Crystal; Space group; System; Functional; Vacancy-induced change in total magnetic moment [μB]
CaZn4Te5; I-4, #82; neutral Te vacancy; ML-r2SCAN+rVV10; -0.001
Bi2Mg6N; Fm-3m, #225; neutral N vacancy; ML-DFT (PBEsol); -0.003
Al2BaO4; Ama2, #40; neutral O vacancy; ML-DFT (r2SCAN); 0.000
NiCrO3; R-3, #148; neutral O vacancy; ML-DFT (r2SCAN); 1.967
ordered Ag2Te2.5S0.5; Pmmn, #59; neutral Ag vacancy; ML-DFT (r2SCAN); -0.001
Ga3Y8Se4S; R-3m, #166; neutral S vacancy; ML-DFT (r2SCAN); 0.001
MgLiN; F-43m, #216; neutral N vacancy; ML-DFT (r2SCAN); 0.624
La2O3; C2/m, #12; neutral O vacancy; ML-DFT (r2SCAN); 0.008
Fe2Pt; Immm, #71; neutral Pt vacancy; ML-DFT (r2SCAN); -0.021
AlBiO4; P-42_1m, #113; neutral O vacancy; ML-DFT (r2SCAN); 0.007
Pt2PdWO6; Cmmm, #65; neutral O vacancy; ML-DFT (r2SCAN); 0.002
Al2MgSiTe4; I-4; neutral Te vacancy; ML-r2SCAN+rVV10; -0.001
LuSrAsSe; Pnma; neutral Se vacancy; ML-r2SCAN+rVV10; 0.009
Cu12Zn24Ti2Sc; I4/mmm, #139; neutral Cu vacancy; ML-DFT (r2SCAN); 0.005
Ag2AlTiCa2BSe8; R3m, #160; neutral Ag vacancy; ML-DFT (r2SCAN); 0.004
Si2Te3; P-31m, #162; neutral Te vacancy; ML-r2SCAN+rVV10; -0.001
AuPdIrCu; Pmm2, #25; neutral Cu vacancy; ML-DFT (r2SCAN); 0.005
FeCa3Sb2O9; P-3m1, #164; neutral O vacancy; ML-DFT (r2SCAN); 0.005
Th4B2C4O; C2/m; neutral O vacancy; ML-DFT (r2SCAN); 0.006
Zn3In2Se6; R3; neutral Se vacancy; ML-r2SCAN+rVV10; -0.002
BaCu2Se3; Cc, #9; neutral Se vacancy; ML-r2SCAN+rVV10; 0.002
Mg15MnS16; Im-3m; neutral Mg vacancy; ML-r2SCAN+rVV10; 0.013
V6CuN4; Cmcm, #63; neutral N vacancy; ML-DFT (r2SCAN); 0.013
Sr5S9; P-1, #2; neutral S vacancy; ML-DFT (r2SCAN); 0.004
Ir3Au3Ba; P6_3/m, #176; neutral Ir vacancy; ML-DFT (r2SCAN); 0.003
Rb4TlI5; I4; neutral I vacancy; ML-r2SCAN+rVV10; 1.011
Cs4BeAl3Ti3O12(SbO4); P1; neutral O vacancy; ML-DFT (r2SCAN); -0.003
Hf18Ga17Zn; Cm, #8; neutral Hf vacancy; ML-DFT (r2SCAN); 0.002
Li2MgMnTi2O8; C2/m; neutral O vacancy; ML-r2SCAN+U; 1.150
Pb4Au3NiSr4; P-43m, #215; neutral Pb vacancy; ML-DFT (r2SCAN); 0.002
Y3TiO4; Cmmm; neutral O vacancy; ML-DFT (r2SCAN); 0.012
Cu5Au2La5; C2/m, #12; neutral Cu vacancy; ML-DFT (r2SCAN); 0.004